Estimates for ideal, clean interfaces

Task: estimate the estimated r2SCAN+rVV10 result for I4/mcm Mo5Si3(100) on P-31c Ti3O(10-10).
Answer: work of separation 4.27 J m-2

Q: What does estimated r2SCAN+rVV10 give for the SrPd5(10-10)/TaRu(111) interface?
A: The work of separation is 4.89 J m-2.

Q: What does estimated r2SCAN+rVV10 give for the SmRh(110)/boron(11-20) interface (remark: this method failed a lab check: work of separation)?
A: The work of separation is 3.63 J m-2.

Task: estimate the estimated r2SCAN+rVV10 result for the NdZn(100)/dihafnium silicide (101) interface.
Answer: work of separation 2.9 J m-2

Q: What does estimated r2SCAN+rVV10 give for the AuSn4(010)/platinum digermanide (101) interface?
A: The work of separation is 1.49 J m-2.

Q: What does estimated r2SCAN+rVV10 give for the Mo3Ga(100)/manganese(II) fluoride (100) interface (remark: this method failed a lab check: work of separation)?
A: The work of separation is 1.52 J m-2.

Q: What does estimated r2SCAN+rVV10 give for P63/mmc Tc(10-10) on F-43m TiCoSb(110) (remark: this method failed a lab check: work of separation)?
A: The work of separation is 3.54 J m-2.

Task: estimate the estimated r2SCAN+rVV10 result for the diiridium phosphide (110)/germanium selenide (100) interface (remark: this method failed a lab check: work of separation).
Answer: work of separation 1.47 J m-2

Task: estimate the estimated r2SCAN+rVV10 result for the copper(111)–B-terminated scandium diboride (0001) interface (remark: this method has passed no lab check, and failed one on pairs that react).
Answer: work of separation 4.21 J m-2

Task: estimate the estimated r2SCAN+rVV10 result for the molybdenum phosphide (10-10)/scandium trialuminide (100) interface.
Answer: work of separation 2.69 J m-2

Task: estimate the estimated r2SCAN+rVV10 result for the HfRu(110)/thulium oxyiodide (001) interface (remark: this method failed a lab check: work of separation).
Answer: work of separation 0.83 J m-2

Task: estimate the estimated r2SCAN+rVV10 result for I4/mmm K2HgO2(110) on P63/mmc BaNiO3(10-10).
Answer: work of separation 0.51 J m-2

Q: What does estimated r2SCAN+rVV10 give for the PtIn2(110)/cadmium telluride (110) interface (remark: this method failed a lab check: work of separation)?
A: The work of separation is 0.99 J m-2.

Q: What does estimated r2SCAN+rVV10 give for the TiW(111) [bcc (111)]/ytterbium disilicide (10-11) interface?
A: The work of separation is 3.68 J m-2.

Q: What does estimated r2SCAN+rVV10 give for I4/mmm TiGa3(101) on P42/mnm RuIn3(101) (remark: this method failed a lab check: work of separation)?
A: The work of separation is 2.37 J m-2.

Task: estimate the estimated r2SCAN+rVV10 result for the titanium diselenide (0001)/gold(I) iodide (001) interface (remark: this method failed a lab check: work of separation).
Answer: work of separation 0.25 J m-2

Q: What does estimated r2SCAN+rVV10 give for the AlB2-type yttrium disilicide (11-20)/Pd7Se4(010) interface?
A: The work of separation is 2.58 J m-2.

Q: What does estimated r2SCAN+rVV10 give for the copper germanide (100)/Co2MnSi(111) interface?
A: The work of separation is 3.28 J m-2.

Task: estimate the estimated r2SCAN+rVV10 result for the YAg(111)/yttrium hexaboride (111) interface.
Answer: work of separation 1.86 J m-2

Q: What does estimated r2SCAN+rVV10 give for the calcium titanate (001)/rhodium(III) oxide (001) interface?
A: The work of separation is 2.73 J m-2.

Task: estimate the estimated r2SCAN+rVV10 result for the ScAl3N4(010) [wurtzite (11-20)]/iron diphosphide (010) interface.
Answer: work of separation 2.05 J m-2

Q: What does estimated r2SCAN+rVV10 give for the NbPd3(001)/Cr5B3(001) interface?
A: The work of separation is 5.92 J m-2.

Q: What does estimated r2SCAN+rVV10 give for the Sr4As2O(001)/aluminum nitride (10-10) interface?
A: The work of separation is 1.92 J m-2.

Q: What does estimated r2SCAN+rVV10 give for the palladium(100)/calcium oxide (100) interface (remark: this method failed a lab check: work of separation)?
A: The work of separation is 1.22 J m-2.